Q: What does ML-r2SCAN+U give for rhombohedral Al3CrO6 (R32, no. 155)?
A: The bulk elastic modulus is 249 GPa.

Task: estimate the ML-r²SCAN result for rhombohedral Sr2CaPd7Pt2 (R-3m, no. 166).
Answer: plasma energy ħω_p 2.9 eV

Q: What does ML-r2SCAN+rVV10 give for Sr2SiSe4 (C2/m)?
A: The E_form is -1.6 eV/atom.

Q: What does ML-r²SCAN give for a-Nb0.76La0.24O2.26 (remark: a learned potential made the glass)?
A: The static relative permittivity is 23.

Task: estimate the ML-r2SCAN+D3 result for a-Al0.04Te0.07Se0.89 (remark: a learned potential made the glass).
Answer: predicted band gap excluding tail states 1.5 eV

Q: What does ML-PBEsol give for orthorhombic V3SiB4 (Pmmm, no. 47)?
A: The bulk elastic modulus is 267 GPa.

Task: estimate the ML-r2SCAN+rVV10 result for monoclinic (H3O)Cd(HCl)IClF (C2/m, no. 12).
Answer: predicted band-gap energy 3.2 eV

Task: estimate the ML-r2SCAN+rVV10 result for amorphous Al44Zr31Sc25 oxynitride with 23% N (remark: a learned potential made the glass).
Answer: mass density (ρ) 4.2 g/cc

Task: estimate the ML-r2SCAN+rVV10 result for monoclinic Cs3NaLi4Th3PaSe12 (P21/m, no. 11) (at 300 K).
Answer: isotopically pure lattice thermal conductivity 1.1 W m⁻¹ K⁻¹

Q: What does ML-r2SCAN+rVV10 give for a-As0.29Te0.08Se0.12S0.51 (remark: a learned potential made the glass)?
A: The modulus of elasticity is 14 GPa.

Q: What does ML-HSE06 give for rhombohedral CoMnCr2O6 (R3, no. 146)?
A: The electronic contribution to the dielectric constant is 6.3.

Task: estimate the ML-HSE06 result for Al3InGa6Te6Se5 (Pna21).
Answer: predicted band-gap energy 1.8 eV

Q: What does ML-r2SCAN with HSE06 band edges give for the AlP(001)/ErBi interface (remark: this method failed a lab check; 4f levels left out)?
A: The n-type barrier height is 0.5 eV.

Q: What does ML-r2SCAN+rVV10 give for a Zn(0001) coating on MoN(10−11) (remark: this method failed a lab check)?
A: The work of separation is 2.1 J/m2.

Q: What does ML-r2SCAN+rVV10 with HSE06 band edges give for an Ag(001) coating on zinc blende-type SiC(110)?
A: The n-type barrier height is 0.6 eV.

Task: estimate the ML-r²SCAN result for Mg4Zr2Al3Sn3Pd4 (Cmc21).
Answer: plasma energy ħω_p 2.9 eV

Q: What does ML-r2SCAN with HSE06 band edges give for the InGaP2(001)/Ti3Pd5 interface (remark: this method failed a lab check)?
A: The n-type barrier height is 0.8 eV.

Task: estimate the ML-r²SCAN result for Au8NbO4(AsO4)7 (C2) (temperature: 300).
Answer: direction-averaged phonon thermal conductivity of the isotopically pure crystal at 300 K from the Boltzmann transport equation with r2SCAN 2.8 W m⁻¹ K⁻¹

Task: estimate the ML-r2SCAN+rVV10 result for amorphous Al58La36Zr6 oxynitride with 32% N (remark: a learned potential made the glass).
Answer: modulus of elasticity 112 GPa

Q: What does ML-r2SCAN+rVV10 give for a film of cubic HfO2(111) on WN(0001), lattice match 3 (remark: this method failed a lab check)?
A: The work of separation is 2.8 J/m2.

Q: What does ML-r²SCAN give for monoclinic BaSrCaWO6 (Pc, no. 7)?
A: The effective mass of holes is 7 m_0.

Task: estimate the ML-r²SCAN result for La2PdZn3Ga4 (P-4m2).
Answer: E_form -0.6 eV/atom

Q: What does ML-r2SCAN with HSE06 band edges give for As on the P site in monoclinic ZnSiAsP (Cc, no. 9) (in the growth that favours it most) (remark: further charges may be stable)?
A: The defect formation enthalpy with the Fermi energy at midgap is 0.0 eV.

Q: What does ML-r²SCAN give for monoclinic PdCu3Zn (C2/m, no. 12)?
A: The bulk elastic modulus is 156 GPa.